crystal & space group & system & method & remark & result \\
\hline
VMo$_3$Se$_2$C$_2$ & P3m1 & - & ML-DFT (r2SCAN) & - & K$_0$ 184 GPa \\
P63mc InN(11-20) on P213 FeSi(110) & - & - & ML-r²SCAN+rVV10 & this method failed a lab check & work of separation 2.7 J/m2 \\
Pt$_7$Au & Fm$\bar{3}$m & (110) face & ML-DFT (r2SCAN) & - & vacuum work function 5.4 eV \\
Cu2HgPTeS3 & Cm & - & ML-r²SCAN+rVV10 & - & K$_0$ 64 GPa \\